# Learned estimates of DFT results

Compound, Symmetry, Method, Energy at which direct absorption first reaches 1 per micrometre [eV]
Sr2ErMoO6, P2_1/c, ML-r²SCAN+U shifted to the HSE06 gap, 1.71
CrFeW2S8, Cmmm, ML-r²SCAN+U shifted to the HSE06 gap, 0.97
CuZn3Fe8O16, C2/c, ML-r²SCAN+U shifted to the HSE06 gap, 3.02
Ge7H6CuO5, P2_1, ML-r²SCAN+rVV10 shifted to the HSE06 gap, 2.90
Tl2B7H10C7O6, P2_1/c, ML-r²SCAN+rVV10 shifted to the HSE06 gap, 4.36
CsKCe2S4F2, Cmce, ML-r²SCAN+rVV10 shifted to the HSE06 gap, 1.75
La4TiNiAs2P2O12, P1, ML-r²SCAN shifted to the HSE06 gap, 2.34
K3Ca2NbO6, C2/m, ML-r²SCAN+rVV10 shifted to the HSE06 gap, 5.30